Crystal  Space group  System  Theory  Coherence contribution to lattice thermal conductivity in percent
CuO<sub>7</sub>Pt<sub>2</sub>Ti  P2/m, #10  temp. 300 K  ML-r2SCAN+U  2.0
Ca<sub>3</sub>Pb<sub>4</sub>S<sub>7</sub>  R3, #146  temp. 300 K  ML-r2SCAN+rVV10  28.9
Cr<sub>2</sub>GeO<sub>8</sub>  C2/m, #12  temp. 300 K  ML-r2SCAN+rVV10  9.9
strontium chlorovanadate  P6<sub>3</sub>/m, #176  temp. 300 K  ML-DFT-r2SCAN  45.6
CdGeLi<sub>2</sub>O<sub>4</sub>  Pccm, #49  temp. 300 K  ML-DFT-r2SCAN  5.6
FeO<sub>6</sub>SbTi  P-31c, #163  temp. 300 K  ML-r2SCAN+U  7.2
SrY3Sc2AgS9  P212121  at 300 K  ML-DFT-r2SCAN  32.5
Rb<sub>2</sub>Te<sub>3</sub>  Cmc2<sub>1</sub>, #36  temp. 300 K  ML-r2SCAN+rVV10  14.7